Estimated by a model fitted to DFT

- diamond cubic Si, interstitial Mn next to interstitial Na: ML-estimated HSE06 defect-pair binding energy for Mn_i(0) + Na_i(+1) → Mn_i–Na_i(+1) 0.26 eV